Estimated by a model fitted to DFT

| Formula | Symmetry | Case | Method | Result |
|---|---|---|---|---|
| ZnO | P63mc | nickel hopping via vacancies, wurtzite, on Zn's site, paired with a vacancy of Zn, charge 0 | ML-HSE06 | rate-limiting migration barrier 1.44 eV |
| GaP | F-43m | selenium hopping via vacancies, zinc-blende, on P's site, paired with a vacancy of P, charge -2 | ML-r2SCAN | energy barrier for diffusion (excluding formation) 3.12 eV |
| MgO | Fm-3m | nearest-neighbour pair of B at a site normally held by Mg and Zn occupying one Mg site | ML-estimated HSE06 | energy gain upon B_Mg(+1) + Zn_Mg(0) → B_Mg–Zn_Mg(+1) 0.51 eV |
| zinc-blende SiC | - | complex of Ge on the Si site and Te on the C site | estimated HSE06 | energy gain upon Ge_Si(0) + Te_C(+2) → Ge_Si–Te_C(+2) -0.12 eV |
| α-quartz SiO2 | - | Ag on Si's site next to Mg on Si's site | ML-predicted HSE06 | binding energy when E_F lies at the valence band's top 1.97 eV |
| cubic BN | - | nearest-neighbor pair of chlorine at a nitrogen site and beryllium replacing a boron atom | ML-HSE06 | binding energy (attraction positive) for Be_B(-1) + Cl_N(0) → Be_B–Cl_N(-1) 0.88 eV |
| zircon, ZrSiO4 | - | Cl_O–V_O pair with charge +1 | estimated r2SCAN | migration barrier 4.16 eV |
| ZnSe | F-43m | titanium migration by the vacancy mechanism, zinc-blende, on Zn's site, paired with a vacancy of Zn, charge -1 | surrogate r2SCAN | rate-limiting migration barrier 1.51 eV |
| silicon | - | F replacing a Si atom paired with substitutional Te on the Si sublattice | estimated HSE06 | binding energy (positive if they attract) (F_Si(-1) + Te_Si(0) → F_Si–Te_Si(-1)) 2.57 eV |
| zinc-blende SiGe | - | Na substituting for Si and the Al-on-Ge substitution on neighbouring sites, an ordered alloy | estimated HSE06 | equilibrium binding energy at the conduction band's bottom -0.51 eV |
| rutile GeO2 | - | Br atom at an interstitial site [+1] | estimated r2SCAN | rate-limiting migration barrier 0.63 eV |
| c-In2O3 | - | Ga_In-Ni_In complex | ML-predicted HSE06 | binding energy for Ga_In(0) + Ni_In(0) → Ga_In–Ni_In(0) 0.07 eV |